Machine-learning estimates, not calculations

Pm-3m Fe4N(100) on I4/mmm In(001) by ML-r2SCAN+rVV10 → work of separation 2.55 J/m²
Nb2Se3(10-1)/BaTe2(112) interface by ML-r2SCAN+rVV10 (remark: this method failed a lab check: work of separation) → work of separation 0.61 J/m²
Ag(001) in contact with BiOCl(001) by ML-r2SCAN+rVV10 (remark: this method failed a lab check: a work of adhesion's change between two substrates) → work of separation 0.51 J/m²
Cu(110)/In(001) interface by ML-r2SCAN+rVV10 → work of separation 2.25 J/m²
TiTc(110)/LaZn(110) interface by ML-r2SCAN+rVV10 → work of separation 2.96 J/m²
P63/mcm Sc5Ge3(0001) on I41md NbAs(103) by ML-r2SCAN+rVV10 → work of separation 2.26 J/m²
FeCo(110)/AlAs(110) interface by ML-r2SCAN+rVV10 (remark: this method failed a lab check: work of separation) → work of separation 2.34 J/m²
Pm-3m NdHg(100) on Fm-3m Al(111) by ML-r2SCAN+rVV10 → work of separation 2.08 J/m²
Cu(100)/NdCuS2(001) interface by ML-r2SCAN+rVV10 (remark: this method failed a lab check: work of separation) → work of separation 1.3 J/m²
GeSb2Te4(0001)/MgCl2(0001) interface by ML-r2SCAN+rVV10 → work of separation 0.19 J/m²
Ge(110)/ZnSiAs2(110) interface by ML-r2SCAN+rVV10 → work of separation 2.12 J/m²
ZrNi3(0001)/ZrB2(10-11) interface by ML-r2SCAN+rVV10 → work of separation 4.06 J/m²